Machine-learning estimates, not calculations

| Crystal | Space group | Case | Method | Remark | Result |
|---|---|---|---|---|---|
| monoclinic HfO2 | - | complex of substitutional Al on the Hf sublattice and Lu in place of one Hf atom | ML-estimated HSE06 | shallow levels aren't counted | location of ε(0/-2) above the valence band edge 1.43 eV |
| ZrSiO4 | I41/amd | complex of arsenic in place of one oxygen atom and a lithium atom occupying a zirconium site | ML-predicted HSE06 | shallow levels aren't counted | transition level above valence band (-2/-3) 3.99 eV |
| wurtzite GaN | - | nearest-neighbour pair of Ga at an interstitial site and Be substituting for Ga | surrogate HSE06 | shallow levels aren't counted | +2/0 ionization level above the VBM 2.94 eV |
| zircon-type HfSiO4 | - | nearest-neighbour pair of P substituting for Si and Fe occupying one Si site | estimated HSE06 | shallow levels aren't counted | position of the +1/0 level above the VBM 1.42 eV |
| 3C-SiC | - | V_Si defect directly beside a single Lu atom replacing Si | surrogate HSE06 | shallow levels aren't counted | ε(-1/-2) above the valence band maximum 2.02 eV |
| zinc-blende CdTe | - | substitutional Al on the Cd site paired with an extra Cl atom between lattice sites at nearest-neighbour distance | estimated HSE06 | shallow levels aren't counted | +2/0 level relative to the VBM 0.24 eV |
| cuprite Cu2O | - | F on O's site next to Re on Cu's site | ML-predicted HSE06 | shallow levels aren't counted | +1/0 charge-state transition energy above the VBM 1.34 eV |
| cubic Y2O3 | - | complex of Hf in place of one Y atom and Sn in place of one Y atom | estimated HSE06 | shallow levels aren't counted | 0/-1 level, VBM-referenced 5.08 eV |